# Neural-network predictions (not simulated directly)

YAg8Ga7O16 (P1) | ML-r2SCAN | me* 0.36 m₀
Cs2NaErCl6 (Fm-3m, #225) | ML-r²SCAN+rVV10 | me* 1.57 m₀
SnClF (Pnma) | ML-r²SCAN+rVV10 | me* 0.70 m₀
KCaFBr2 (Cmcm) | ML-r²SCAN+rVV10 | me* 0.49 m₀
O8H8N2S (P-1, #2) | ML-r²SCAN+rVV10 | me* 14.9 m₀
Sr4CuO5 (Pmmn, #59) | ML-r²SCAN+U | me* 6.7 m₀
BiGa7Si8O28 (P1, #1) | ML-r2SCAN | me* 1.28 m₀
LiHo2TaO6 (P-1, #2) | ML-r2SCAN | me* 2.9 m₀
Rb3Tl3PtO8 (R-3m, #166) | ML-r2SCAN | me* 0.50 m₀
Hg2VS3(PS4) (P-1, #2) | ML-r2SCAN | me* 4.2 m₀
RbCoZrS3 (P2_1/m, #11) | ML-r2SCAN | me* 0.88 m₀
HfGeO4 (P2/m) | ML-r2SCAN | me* 0.45 m₀
BaSr2SnSe4 (Imma, #74) | ML-r²SCAN+rVV10 | me* 0.39 m₀
Fr2Rb4AtBr2F3 (C2/m, #12) | ML-r²SCAN+rVV10 | me* 0.38 m₀
Y2NiSiO6 (Pna2_1, #33) | ML-r²SCAN+U | me* 17.2 m₀
K2MgF4 (I4/mmm, #139) | ML-r2SCAN | me* 0.56 m₀
Ta2Te2O11 (C2/c, #15) | ML-r2SCAN | me* 0.66 m₀
HfCoSn2As4O16 (C2/m, #12) | ML-r²SCAN+U | me* 0.41 m₀
Ge5OSe4 (P1, #1) | ML-r²SCAN+rVV10 | me* 0.46 m₀
KNaCu2Bi2Cl12 (P1, #1) | ML-r²SCAN+rVV10 | me* 21.5 m₀
AgIn3As2Te2 (Fmm2, #42) | ML-r2SCAN | me* 0.050 m₀
K2Zn3S4 (P2/c) | ML-r2SCAN | me* 0.28 m₀
Lu(OH)I2·5H2O (P-1, #2) | ML-r²SCAN+rVV10 | me* 0.41 m₀
Ga4Al2Se9 (P6_3cm, #185), carriers: electrons | ML-HSE06 with spin-orbit coupling where it matters, over all directions | me* 0.273 m₀